# A fitted model's guesses (not first-principles results)

a-Ge₃₃Si₇Te₆₀; ML-r²SCAN with HSE06's shift (remark: a learned potential made the glass; this method failed a lab check); estimated Tauc gap: 0.5 eV
a-Ge₃₂Al₂₀S₄₈; ML-r²SCAN with HSE06's shift (remark: a learned potential made the glass; this method failed a lab check); estimated Tauc gap: 1.5 eV